Estimates for ideal, clean interfaces

According to estimated r²SCAN+rVV10, P63/mmc Cd(0001) grown on R-3m MgAl2Se4(0001) (remark: this method failed a lab check: work of separation) has a work of separation of 0.29 J/m².

According to estimated r²SCAN+rVV10, CoAl(110) on ScPO4(100) (zircon structure) (remark: this method failed a lab check: a work of adhesion's change between two substrates) has a work of separation of 0.62 J/m².

According to estimated r²SCAN+rVV10, C2/m TaSb2(001) on Pm-3m Ti3AlN(110) has a work of separation of 3.65 J/m².

At the estimated r²SCAN+rVV10 level, Be(0001) in contact with Al-terminated Ti2AlC(0001) (remark: this method has passed no lab check, and failed one on pairs that react) shows a work of separation of 2.48 J/m².

At the estimated r²SCAN+rVV10 level, P-6m2 TaN(10-10) grown on Fm-3m BaS(100) (remark: this method failed a lab check: work of separation) shows a work of separation of 0.64 J/m².

According to estimated r²SCAN+rVV10, P63/mmc Zr2InN(0001) grown on Pm-3m SrTl(111) has a work of separation of 2.49 J/m².

At the estimated r²SCAN+rVV10 level, Pnma TiB(001) grown on Fm-3m Cs2GeF6(110) (remark: this method failed a lab check: work of separation) shows a work of separation of 0.93 J/m².

At the estimated r²SCAN+rVV10 level, Pnnm NiSb2(010) grown on I4/mmm K2HgO2(110) (remark: this method failed a lab check: work of separation) shows a work of separation of 0.48 J/m².